yeah AgPSe<sub>2</sub> has an ML-estimated total thermal conductivity of 0.415 W m⁻¹ K⁻¹
Meanwhile, the ML-estimated thermal conductivity of CuCr<sub>1.77</sub>Ti<sub>0.23</sub>S<sub>4</sub> is 1.86 W/(m K).
FeHgNbS<sub>4</sub> is known to have a room-temperature ML-estimated total thermal conductivity of 1.03 W/(m K).
Thanks — so MgSiSn6As4P2 has an ML-estimated total thermal conductivity of 0.009 W/(cm K), right?
Yes — the room-temperature ML-estimated thermal conductivity of CeAuP2 is 4.04 W/(m K).
Subject: Al<sub>2</sub>As<sub>3</sub>BrO<sub>9</sub> ML-estimated total thermal conductivity
Hi, the value is 4.2 W/(m K).
Yes — the room-temperature ML-estimated total thermal conductivity of Ca<sub>2</sub>Ge<sub>0.6</sub>Sn<sub>0.4</sub>S<sub>4</sub> is 2.69 W/(m K).
ML-estimated thermal conductivity κ of SnS<sub>1.97</sub>O<sub>0.03</sub> is 2.7 W m⁻¹ K⁻¹ at RT.